Estimated by a model fitted to DFT

At the surrogate r2SCAN+rVV10 level, vanadium(110) (Im$\bar{3}$m)/Cu$_2$CdSiTe$_4$(001) (I$\bar{4}$2m) (remark: this method failed a lab check: work of separation) shows a work of separation of 2.2 J/m².

At the surrogate r2SCAN+rVV10 level, P-62m Pd2Si(11-21) on P63/mmc Nb2GaC(0001) shows a work of separation of 4.21 J/m².

According to surrogate r2SCAN+rVV10, LaNi$_2$(110) (Fd$\bar{3}$m)/TaRu(101) (P4/mmm) has a work of separation of 3.67 J/m².

According to surrogate r2SCAN+rVV10, diiron boride (101) (I4/mcm)/titanium diboride (10$\bar{1}$1) (P6/mmm) has a work of separation of 4.21 J/m².